1. Ti2TcGe6 in P6_3mc: ML-DFT (r2SCAN) predicted energy gap 0.00 eV
2. C8H6CdCl2N4 in Cmcm: ML-r2SCAN+rVV10 predicted energy gap 2.44 eV